| compound | method | remark | result |
|---|---|---|---|
| amorphous Sb48Ge20S32 | ML-r²SCAN with HSE06's shift | a learned potential made the glass; this method failed a lab check | predicted Tauc gap 0.4 eV |
| Fm-3m KBr(100) on Im-3m Nb(100), fit 3 | ML-r²SCAN+rVV10 | this method failed a lab check | work of separation 0.6 J/m² |
| β-Ga2O3(001) covered by VRh3 | ML-r²SCAN with HSE06 band edges | this method failed a lab check | electron barrier 0.5 eV |
| amorphous Si0.61H0.28N0.11 (1.821 g/cm3) | ML-r²SCAN+rVV10 | a learned potential made the glass | Young's modulus 58 GPa |